These calculated values have been blurred a little, so none is exact

compound	symmetry	system	functional	remark	long-range migration barrier (within the (0 0 1) plane) [eV]
SnO	P4/nmm	nitrogen migration by the interstitial mechanism, tetragonal, charge -1	approximate r2SCAN	In r2SCAN a form with the displaced host atom further from the guest, or the host further rearranged, lies up to 0.5 eV below the lowest compact form	1.05